# A fitted model's guesses for possibly hypothetical materials

| crystal | theory | remark | work of separation [J/m²] |
|---|---|---|---|
| film of hexagonal LaCu2(10-11) on cubic ZnSe(110) | ML-r²SCAN+rVV10 | this method failed a lab check | 1.49 |
| film of fcc Al(111) on monoclinic MoO2(010) | ML-r²SCAN+rVV10 | this method failed a lab check | 2.32 |